Machine-learning estimates, not calculations

crystal	symmetry	case	functional	remark	result
4H-carborundum	#186	Zn at the C position complexed with vanadium at the Si position	ML-HSE	shallow levels aren't counted	(1-/2-) double acceptor level below the conduction band 0.65 eV
tetragonal strontium titanium trioxide	#140	Ni_Sr–Mg_Ti	ML-HSE	-	complex binding energy (Mg_Ti[0] + Ni_Sr[1+] ⇌ (Mg_Ti–Ni_Sr)[1+], isolated defects minus complex) 0.5 eV
monoclinic hafnium(IV) oxide	-	Zr_Hf–Te_O	ML-predicted HSE	-	complex binding energy (Te_O[2+] + Zr_Hf[0] ⇌ (Te_O–Zr_Hf)[2+], isolated defects minus complex) 0.19 eV
zinc-blende aluminium arsenide	-	Naᵢ–V_Al	ML-estimated HSE	-	complex binding energy (V_Al[0] + Naᵢ[1+] ⇌ (V_Al–Naᵢ)[1+], isolated defects minus complex) 0.38 eV
wurtzite aluminium nitride	#186	Crᵢ–Ge_Al	ML-HSE	-	complex binding energy (Ge_Al[0] + Crᵢ[0] ⇌ (Ge_Al–Crᵢ)[0], isolated defects minus complex) 1.37 eV
ordered zinc-blende In₀.₅Ga₀.₅As	-	diffusion of interstitial Pt, +2 charge state	ML-r²SCAN	-	migration barrier 0.8 eV
β-gallium sesquioxide	-	vacancy-mediated Ta diffusion on the Ga sublattice, -3 charge state	ML-estimated r²SCAN	-	migration barrier 2.24 eV
monoclinic zirconium(IV) oxide	#14	P_O–Nb_Zr	ML-estimated HSE	-	complex binding energy (Nb_Zr[1+] + P_O[3+] ⇌ (Nb_Zr–P_O)[4+], isolated defects minus complex) -0.01 eV
beta-trisilicon tetranitride	-	Y_Si–Al_Si	estimated HSE	-	complex binding energy (neutral pair from neutral constituents, isolated defects minus complex) 0.52 eV
alpha-quartz silicon(IV) oxide	-	Y_Si–C_Si	ML-HSE	-	complex binding energy (neutral pair from neutral constituents, isolated defects minus complex) 1.52 eV
zinc-blende gallium monoarsenide	-	diffusion of interstitial Ni, +2 charge state	ML-estimated r²SCAN	-	migration barrier 0.6 eV
θ-aluminum(III) oxide	-	Lu_Al–C_Al	ML-estimated HSE	shallow levels aren't counted	(1-/2-) double acceptor level above the valence band 6.03 eV
diamond-cubic elemental silicon	-	diffusion of interstitial C, -1 charge state	surrogate HSE	-	migration barrier 0.63 eV
fcc iridium	-	vacancy-mediated Ga diffusion on the Ir sublattice	ML-r²SCAN	-	migration barrier 2.36 eV
bixbyite diindium trioxide	-	diffusion of interstitial Ge, +4 charge state	estimated r²SCAN	-	migration barrier 1.48 eV
wurtzite zinc monoxide	#186	P_Zn–Ge_Zn	ML-estimated HSE	-	complex binding energy (Fermi level at the conduction band minimum, isolated defects minus complex) 0.37 eV